Approximate values from a learned model (not simulated directly):

With ML-r2SCAN+rVV10 shifted to the HSE06 gap, we obtain for Zn3MnSe4 in No. 121 an onset of direct absorption at 1 per μm of 2.53 eV.
With ML-r2SCAN shifted to the HSE06 gap, we obtain for La2Pt2O7 in No. 227 an onset of direct absorption at 1 per μm of 3.08 eV.
Calculations on KAgSc2S4 in P-6m2 with ML-r2SCAN shifted to the HSE06 gap yield an onset of direct absorption at 1 per μm of 3.16 eV.
With ML-r2SCAN+rVV10 shifted to the HSE06 gap, we obtain for NaCeSnS4 in No. 4 an onset of direct absorption at 1 per μm of 2.52 eV.
Calculations on SrScSi4N7 in No. 186 with ML-r2SCAN shifted to the HSE06 gap yield an onset of direct absorption at 1 per μm of 4.85 eV.
Calculations on KAlBi2F12 in No. 148 with ML-r2SCAN shifted to the HSE06 gap yield an onset of direct absorption at 1 per μm of 3.20 eV.
With ML-r2SCAN+rVV10 shifted to the HSE06 gap, we obtain for NaCaGaBrCl3F2 in No. 11 an onset of direct absorption at 1 per μm of 5.67 eV.
With ML-r2SCAN+rVV10 shifted to the HSE06 gap, we obtain for BaMgTe2 in No. 166 an onset of direct absorption at 1 per μm of 2.72 eV.
Calculations on ScF3 in Cmmm with ML-r2SCAN shifted to the HSE06 gap yield an onset of direct absorption at 1 per μm of 9.13 eV.
With ML-r2SCAN+rVV10 shifted to the HSE06 gap, we obtain for Ba2Sr6Ge9As2 in Fdd2 an onset of direct absorption at 1 per μm of 1.29 eV.
Calculations on Be3ScTi2O8 in No. 2 with ML-r2SCAN+U shifted to the HSE06 gap yield an onset of direct absorption at 1 per μm of 2.00 eV.
Calculations on FBr in P21/c with ML-r2SCAN+rVV10 shifted to the HSE06 gap yield an onset of direct absorption at 1 per μm of 3.72 eV.
With ML-r2SCAN+U shifted to the HSE06 gap, we obtain for Ce2SN4 in R-3m an onset of direct absorption at 1 per μm of 1.81 eV.
Calculations on Sr2AcO3I in No. 129 with ML-r2SCAN shifted to the HSE06 gap with spin–orbit coupling yield an onset of direct absorption at 1 per μm of 4.52 eV.
Calculations on Cd2HfTiO6 in No. 14 with ML-r2SCAN+U shifted to the HSE06 gap yield an onset of direct absorption at 1 per μm of 4.30 eV.
Calculations on Sr2Ti3Co2O5 in P-1 with ML-r2SCAN+U shifted to the HSE06 gap yield an onset of direct absorption at 1 per μm of 1.12 eV.